{"formula": "Y5ThTeAs6", "sg": "C2/m", "xc": "ML-r2SCAN+D4", "G-modulus [GPa]": 46}
{"formula": "monolayer HfSe2 on VTe2", "xc": "ML-r2SCAN+rVV10 with HSE06 band edges", "remark": "this method failed a lab check", "n-type Schottky barrier [eV]": 0.3}
{"formula": "WCr3Ni12", "sg": "P4/mmm", "case": "neutral Ni vacancy, Ni-rich regime", "xc": "ML-DFT (r2SCAN)", "formation energy E_f [eV]": 1.7}
{"formula": "Sc2SbI2", "sg": "R-3m", "case": "(10-14) surface", "xc": "ML-RPBE", "hydrogen adsorption energy calculated with the RPBE functional [eV]": 0.2}
{"formula": "Ir3Y on amorphous HfO2", "xc": "ML-DFT (r2SCAN)", "remark": "a learned potential made the glass", "unrelaxed W_sep [J m⁻²]": 3.0}
{"formula": "CdAl2SiAs4", "sg": "R-3", "xc": "ML-r2SCANh", "static dielectric constant": 11}
{"formula": "V15Ti4O24", "sg": "P1", "xc": "ML-DFT (r2SCAN)", "bulk modulus K [GPa]": 179}
{"formula": "Cu2Mn2O7", "sg": "Fdd2", "xc": "ML-r2SCAN+U, with HSE06's ε∞", "static dielectric constant": 11}